Neural-network predictions (not calculations):

According to ML-HSE06 + SOC, the AlN/Al0.8125In0.1875N heterojunction grown on AlN(10−10) (remark: this method failed a lab check) has a hole barrier from the first layer into the second of -0.54 eV.